Estimates from a network trained on simulations for materials that may not exist.

With ML-HSE06 + spin-orbit coupling, we obtain for the In0.5625Al0.1875Ga0.25As/In0.375Al0.625As0.4375Sb0.5625 interface, coherently strained to (001)-oriented In0.5Al0.5As (remark: this method failed a lab check) an electron barrier from the first layer into the second of 0.79 eV.

With ML-HSE06 + spin-orbit coupling, we obtain for Si0.5625Ge0.40625Sn0.03125/In0.6875Ga0.3125As0.5P0.5 on GaSb(110) (remark: this method failed a lab check) an electron barrier from the first layer into the second of 0.12 eV.

With ML-HSE06 + spin-orbit coupling, we obtain for the Al0.0625Ga0.9375As0.3125P0.6875/In0.25Al0.75P interface, coherently strained to (001)-oriented GaP (remark: this method failed a lab check) an electron barrier from the first layer into the second of -0.47 eV.

With ML-HSE06 + spin-orbit coupling, we obtain for the InAs0.75P0.25/In0.3125Al0.6875As0.5625Sb0.4375 interface, coherently strained to (110)-oriented InAs (remark: this method failed a lab check) an electron barrier from the first layer into the second of 0.92 eV.

Calculations on the AlAs0.8125P0.1875/Al0.875Ga0.125P interface, coherently strained to (110)-oriented AlP with ML-HSE06 + spin-orbit coupling (remark: this method failed a lab check) yield an electron barrier from the first layer into the second of 0.11 eV.

With ML-HSE06 + spin-orbit coupling, we obtain for the GaSb/Al0.5Ga0.5As0.125Sb0.875 interface, coherently strained to (001)-oriented InAs (remark: this method failed a lab check) an electron barrier from the first layer into the second of 0.31 eV.

Calculations on the Si0.9375Sn0.0625/Si0.5Ge0.5 interface, coherently strained to (001)-oriented Ge with ML-HSE06 + spin-orbit coupling (remark: this method failed a lab check) yield an electron barrier from the first layer into the second of 0.30 eV.

With ML-HSE06 + spin-orbit coupling, we obtain for the GaSb/In0.625Ga0.375P0.5Sb0.5 interface, coherently strained to (001)-oriented GaSb (remark: this method failed a lab check) an electron barrier from the first layer into the second of -0.33 eV.

With ML-HSE06 + spin-orbit coupling, we obtain for the AlAs0.625Sb0.375/In0.1875Al0.8125As0.6875Sb0.3125 interface, coherently strained to (001)-oriented InP (remark: this method failed a lab check) an electron barrier from the first layer into the second of 0.13 eV.

With ML-HSE06 + spin-orbit coupling, we obtain for the Cd0.75Mg0.25Se/In0.375Ga0.625As interface, coherently strained to (001)-oriented InAs (remark: this method failed a lab check) an electron barrier from the first layer into the second of -0.42 eV.

With ML-HSE06 + spin-orbit coupling, we obtain for the Al0.8125Ga0.1875As0.4375P0.5625/Al0.375Ga0.625As interface, coherently strained to (001)-oriented GaP (remark: this method failed a lab check) an electron barrier from the first layer into the second of 0.33 eV.

With ML-HSE06 + spin-orbit coupling, we obtain for the Al0.8125Ga0.1875As0.9375P0.0625/MgS0.25Se0.75 interface, coherently strained to (001)-oriented Hg0.3125Cd0.6875S (remark: this method failed a lab check) an electron barrier from the first layer into the second of 0.17 eV.

Calculations on the Si/Si0.5Ge0.4375Sn0.0625 interface, coherently strained to (001)-oriented Ge0.9Sn0.1 with ML-HSE06 + spin-orbit coupling (remark: this method failed a lab check) yield an electron barrier from the first layer into the second of 0.47 eV.

With ML-HSE06 + spin-orbit coupling, we obtain for the Si0.40625Ge0.53125Sn0.0625/Si interface, coherently strained to (110)-oriented Sn (remark: this method failed a lab check) an electron barrier from the first layer into the second of -0.15 eV.

Calculations on In0.5Al0.1875Ga0.3125As/Hg0.1875Zn0.125Cd0.25Mg0.4375S0.75Se0.25 on InP(001) with ML-HSE06 + spin-orbit coupling (remark: this method failed a lab check) yield an electron barrier from the first layer into the second of 0.11 eV.

With ML-HSE06 + spin-orbit coupling, we obtain for the In0.4375Ga0.5625As0.125P0.875/ZnS0.625Se0.1875Te0.1875 interface, coherently strained to (001)-oriented GaAs (remark: this method failed a lab check) an electron barrier from the first layer into the second of 0.11 eV.

With ML-HSE06 + spin-orbit coupling, we obtain for the In0.125Ga0.875As/In0.9375Al0.0625As0.4375P0.5625 interface, coherently strained to (001)-oriented GaAs (remark: this method failed a lab check) an electron barrier from the first layer into the second of -0.10 eV.

With ML-HSE06 + spin-orbit coupling, we obtain for the In0.625Ga0.375As/In0.75Al0.25As0.25P0.75 interface, coherently strained to (001)-oriented In0.375Al0.625As (remark: this method failed a lab check) an electron barrier from the first layer into the second of 0.59 eV.

Calculations on the GaAs0.125Sb0.875/AlAs0.25Sb0.75 interface, coherently strained to (001)-oriented In0.75Al0.25As with ML-HSE06 + spin-orbit coupling (remark: this method failed a lab check) yield an electron barrier from the first layer into the second of 0.28 eV.

Calculations on the Hg0.625Cd0.375S0.125Te0.875/Hg0.6875Cd0.3125Se0.1875Te0.8125 interface, coherently strained to (001)-oriented In0.5625Al0.4375Sb with ML-HSE06 + spin-orbit coupling (remark: this method failed a lab check) yield an electron barrier from the first layer into the second of -0.10 eV.

With ML-HSE06 + spin-orbit coupling, we obtain for the InAs/In0.8125Ga0.1875As interface, coherently strained to (001)-oriented In0.8125Al0.1875As (remark: this method failed a lab check) an electron barrier from the first layer into the second of 0.02 eV.

With ML-HSE06 + spin-orbit coupling, we obtain for Zn0.4375Cd0.5625Se/GaAs0.0625Sb0.9375 on In0.75Al0.25As(001) (remark: this method failed a lab check) an electron barrier from the first layer into the second of 0.52 eV.

With ML-HSE06 + spin-orbit coupling, we obtain for the Ge/AlAs0.4375P0.5Sb0.0625 interface, coherently strained to (110)-oriented Si0.25Ge0.75 (remark: this method failed a lab check) an electron barrier from the first layer into the second of -0.19 eV.

Calculations on the GaAs0.9375Sb0.0625/Si0.3125Ge0.6875 interface, coherently strained to (110)-oriented Ge with ML-HSE06 + spin-orbit coupling (remark: this method failed a lab check) yield an electron barrier from the first layer into the second of -0.01 eV.

With ML-HSE06 + spin-orbit coupling, we obtain for the In0.125Al0.875N/In0.1875Al0.8125N interface, coherently strained to (0001)-oriented GaN (remark: this method failed a lab check) an electron barrier from the first layer into the second of -0.33 eV.

With ML-HSE06 + spin-orbit coupling, we obtain for the AlAs0.3125P0.5625Sb0.125/In0.125Ga0.875As0.6875Sb0.3125 interface, coherently strained to (001)-oriented GaAs (remark: this method failed a lab check) an electron barrier from the first layer into the second of 0.10 eV.

Calculations on the MgS/In0.1875Al0.8125As0.8125Sb0.1875 interface, coherently strained to (001)-oriented GaAs0.5625Sb0.4375 with ML-HSE06 + spin-orbit coupling (remark: this method failed a lab check) yield an electron barrier from the first layer into the second of -0.11 eV.

Calculations on the Al0.375Ga0.625P/AlP interface, coherently strained to (001)-oriented In0.3125Ga0.6875As with ML-HSE06 + spin-orbit coupling (remark: this method failed a lab check) yield an electron barrier from the first layer into the second of -0.17 eV.

Calculations on the In0.4375Ga0.5625As0.6875P0.3125/GaAs0.625P0.375 interface, coherently strained to (110)-oriented GaAs with ML-HSE06 + spin-orbit coupling (remark: this method failed a lab check) yield an electron barrier from the first layer into the second of 0.24 eV.

With ML-HSE06 + spin-orbit coupling, we obtain for the In0.25Al0.75P0.875Sb0.125/Zn0.75Mg0.25S0.375Se0.625 interface, coherently strained to (001)-oriented GaAs (remark: this method failed a lab check) an electron barrier from the first layer into the second of 0.05 eV.

Calculations on the In0.375Ga0.625As0.8125P0.1875/Ga0.25Al0.75As0.75Sb0.25 interface, coherently strained to (001)-oriented In0.1875Al0.8125As with ML-HSE06 + spin-orbit coupling (remark: this method failed a lab check) yield an electron barrier from the first layer into the second of 0.62 eV.

With ML-HSE06 + spin-orbit coupling, we obtain for the InAs/Al0.875Ga0.125As0.75Sb0.25 interface, coherently strained to (001)-oriented GaAs (remark: this method failed a lab check) an electron barrier from the first layer into the second of 0.77 eV.